Task: estimate the ML-r2SCAN and r2SCAN+rVV10 result for Y5Br9Cl6 [C2/m, No. 12].
Answer: optical permittivity ε_opt 3.11

Q: What does an ML model of a learned potential give for amorphous Si38La36Ta26 oxide?
A: The volumetric mass density is 5.35 g cm⁻³.

Task: estimate the ML model of an optimally tuned hybrid with spin-orbit coupling result for Zn2MnFe3O8 [C2/m, No. 12].
Answer: predicted energy band gap 2.32 eV

Q: What does ML-r²SCAN give for a Ti3Ru electrode on amorphous ZrO2 (remark: a learned potential made the glass; this method failed a lab check)?
A: The effective work function is 3.76 eV.

Q: What does ML-RPBE give for Tm2Re3Si4(20-1) [P21/c, No. 14]?
A: The energy of carbon adsorption with the revised Perdew–Burke–Ernzerhof (RPBE) functional is 1.70 eV.

Task: estimate the ML model of a dielectric-dependent hybrid+SOC result for the junction between β-AlGa0.75In0.25O3 and β-In0.5Al0.5GaO3, pseudomorphic on β-Ga2O3(−201) (remark: this method failed a lab check).
Answer: VBO (β-AlIn0.25Ga0.75O3 − β-Al0.5In0.5GaO3) -0.47 eV

Q: What does ML-r2SCAN0 give for SrCa2(OH)F5 [R-3m, No. 166]?
A: The predicted energy band gap is 7.66 eV.

Q: What does ML-r2SCAN with HSE06 band edges give for Ni on Zn's site in ZnSb2O4 [P42/mbc] (remark: further charges may be stable)?
A: The charge-state transition level (0/+1) referenced to the VBM is 0.74 eV.